Rough figures, taken from calculations and perturbed at random

Calculations on Sr on Hf's site next to interstitial Li in monoclinic HfO2 (P21/c) with approximate HSE06 yield a binding energy (positive if they attract) (Sr_Hf(-2) + Li_i(+1) → Sr_Hf–Li_i(-1)) of 0.71 eV. With approximate HSE06, we obtain for diffusion of interstitial H in CdTe (charge state -1) a migration barrier (in all three dimensions) of 0.5 eV. Calculations on a vacancy–As defect pair (Va_O–As_Si) in low quartz (SiO₂) with approximate HSE06 (remark: As_Si–v_O(+3) may not be converged; the host may rearrange around As_Si–v_O(+2); As_Si–v_O(+2) may not be converged; at or just beyond a band edge in HSE06) yield a transition level above valence band (+3/+2) of -0.52 eV. Calculations on an As–As defect pair (As_B–As_B) in c-BAs with approximate HSE06 yield a transition level above valence band (+2/+1) of 1.09 eV. With approximate HSE06, we obtain for an O–O defect pair (O_C–O_C) in diamond (C) a binding energy (positive if they attract) (between neutral defects) of 5.01 eV. Calculations on a H–Mo defect pair (Hᵢ–Mo_W) in 2H-WSe₂ with approximate HSE06 yield a binding energy (positive if they attract) (between neutral defects) of -0.07 eV. With approximate HSE06, we obtain for a P–C defect pair (P_N–C_Ga) in GaN (remark: C_Ga–P_N(+1) can rearrange into a lower defect; C_Ga–P_N can rearrange into a lower defect) a binding energy (positive if they attract) (Fermi level at mid-gap) of 1.64 eV. Calculations on a Ti–P defect pair (Ti_Si–P_Si) in beta-Si₃N₄ (P6₃/m, no. 176) with approximate HSE06 (remark: some electrons of P_Si–Ti_Si(-4) may be the host's own; P_Si–Ti_Si(-4) may not be converged; some electrons of P_Si(-3) may be the host's own) yield a binding energy (positive if they attract) (P_Si(-3) + Ti_Si(-1) → P_Si–Ti_Si(-4)) of -0.93 eV. Calculations on a Te–C defect pair (Te_As–C_As) in GaAs with approximate HSE06 yield a binding energy (positive if they attract) (C_As(-1) + Te_As(+1) → C_As–Te_As(0)) of 0.09 eV. With approximate r2SCAN, we obtain for diffusion of interstitial vanadium in CaF₂ (Fm3̄m, no. 225) (fluorite-type, charge state +2, unpaired electrons: 3) (remark: r2SCAN's barrier changed by -0.35 eV from the smaller supercell to the larger, so it may not be converged in the cell's size) a migration barrier (in all three dimensions) of 2.36 eV. With approximate HSE06, we obtain for a vacancy–Al defect pair (Va_O–Al_Zr) in HfZrO₄ (Pc, no. 7) (an ordered alloy) a transition level above valence band (+1/0) of 4.39 eV. With approximate r2SCAN, we obtain for diffusion of interstitial Pd in ZrSiO₄ (I4₁/amd, no. 141) (zircon-type, charge state 0) a migration barrier (along [0 0 1]) of 0.55 eV. Calculations on diffusion of interstitial K in ZnS (F4̄3m, no. 216) (zinc-blende, charge state +1) with approximate r2SCAN (remark: The lowest form's or the saddle's largest moves, in the smaller cell and then in HSE06, add up to over 0.8 Å, so HSE06's value is less sure) yield a migration barrier (in all three dimensions) of 0.61 eV. Calculations on an Y–Si defect pair (Y_Zr–Si_Zr) in monoclinic ZrO₂ with approximate HSE06 (remark: some electrons of Si_Zr–Y_Zr(-3) may be the host's own) yield a transition level above valence band (-1/-3) of 5.26 eV. With approximate HSE06, we obtain for a Be–Be defect pair (Be_Si–Be_Si) in 4H-SiC (remark: Be_Si–Be_Si can rearrange into a lower defect) a binding energy (positive if they attract) (Be_Si(-2) + Be_Si(-1) → Be_Si–Be_Si(-3)) of -0.52 eV. Calculations on a Mg–C defect pair (Mg_B–C_B) in c-BN with approximate HSE06 yield a binding energy (positive if they attract) (Fermi level at the conduction band's bottom) of -0.1 eV.